Within an ML model of a dielectric-dependent hybrid + SOC, the β-Al0.5In0.25Ga1.25O3/β-Ga0.5Al1.5O3 heterojunction, pseudomorphic on β-Al1.25In0.5Ga0.25O3(001) (remark: this method failed a lab check) is found to have a hole barrier from the first layer into the second of 0.35 eV.
the β-Al1.25In0.25Ga0.5O3/β-Al1.5In0.25Ga0.25O3 heterojunction, pseudomorphic on β-Al0.5Ga1.5O3(010) was studied in an ML model of a dielectric-dependent hybrid + SOC (remark: this method failed a lab check), where its hole barrier from the first layer into the second equals 0.05 eV.
Within an ML model of a dielectric-dependent hybrid + SOC, the β-In0.25Al0.75GaO3/β-Ga1.5Al0.5O3 heterojunction, pseudomorphic on β-Al0.5In0.5GaO3(010) (remark: this method failed a lab check) is found to have a hole barrier from the first layer into the second of -0.08 eV.
Within an ML model of a dielectric-dependent hybrid + SOC, the β-Al1.25In0.25Ga0.5O3/β-Ga1.5Al0.5O3 heterojunction, pseudomorphic on β-AlGaO3(−201) (remark: this method failed a lab check) is found to have a hole barrier from the first layer into the second of -0.02 eV.
Within an ML model of a dielectric-dependent hybrid + SOC, the β-AlGaO3/β-Al0.75In0.5Ga0.75O3 heterojunction, pseudomorphic on β-Al1.25In0.25Ga0.5O3(001) (remark: this method failed a lab check) is found to have a hole barrier from the first layer into the second of -0.30 eV.
Within an ML model of a dielectric-dependent hybrid + SOC, the Ba0.5Pb0.5Hf0.25Ti0.75O3/Pb0.5Sr0.5SnO3 heterojunction, pseudomorphic on CaZrO3(001) (remark: this method failed a lab check) is found to have a hole barrier from the first layer into the second of 0.18 eV.
Within an ML model of a dielectric-dependent hybrid + SOC, the BaZrO3/LaInO3 heterojunction, pseudomorphic on PbZr0.5Ti0.5O3(001) (remark: this method failed a lab check) is found to have a hole barrier from the first layer into the second of -0.48 eV.
β-AlGaO3/β-Al0.25In0.5Ga1.25O3 on β-Ga2O3(001) was studied in an ML model of a dielectric-dependent hybrid + SOC (remark: this method failed a lab check), where its hole barrier from the first layer into the second equals -0.30 eV.
the KTaO3/Pb0.5Ca0.5SnO3 heterojunction, pseudomorphic on CaTiO3(001) was studied in an ML model of a dielectric-dependent hybrid + SOC (remark: this method failed a lab check), where its hole barrier from the first layer into the second equals -1.23 eV.
the β-Ga2O3/β-AlGaO3 heterojunction, pseudomorphic on β-Al1.25Ga0.75O3(−201) was studied in an ML model of a dielectric-dependent hybrid + SOC (remark: this method failed a lab check), where its hole barrier from the first layer into the second equals 0.22 eV.
the β-AlGaO3/β-Al1.5In0.25Ga0.25O3 heterojunction, pseudomorphic on β-AlIn0.25Ga0.75O3(−201) was studied in an ML model of a dielectric-dependent hybrid + SOC (remark: this method failed a lab check), where its hole barrier from the first layer into the second equals -0.03 eV.
the β-Ga0.75Al1.25O3/β-Al0.75In0.5Ga0.75O3 heterojunction, pseudomorphic on β-Al0.25In0.25Ga1.5O3(010) was studied in an ML model of a dielectric-dependent hybrid + SOC (remark: this method failed a lab check), where its hole barrier from the first layer into the second equals -0.08 eV.
Within an ML model of a dielectric-dependent hybrid + SOC, β-Al1.5In0.5O3/β-Al0.75In0.25GaO3 on β-Ga2O3(001) (remark: this method failed a lab check) is found to have a hole barrier from the first layer into the second of -0.24 eV.
the NaSbO3/YScO3 heterojunction, pseudomorphic on LaAl0.75Sc0.25O3(001) was studied in an ML model of a dielectric-dependent hybrid + SOC (remark: this method failed a lab check), where its hole barrier from the first layer into the second equals -0.96 eV.
Within an ML model of a dielectric-dependent hybrid + SOC, the LaGaO3/Pb0.5Sr0.5TiO3 heterojunction, pseudomorphic on LaScO3(001) (remark: this method failed a lab check) is found to have a hole barrier from the first layer into the second of -0.89 eV.
the β-Ga1.25Al0.75O3/β-Al0.5In0.25Ga1.25O3 heterojunction, pseudomorphic on β-Al0.75Ga1.25O3(010) was studied in an ML model of a dielectric-dependent hybrid + SOC (remark: this method failed a lab check), where its hole barrier from the first layer into the second equals -0.11 eV.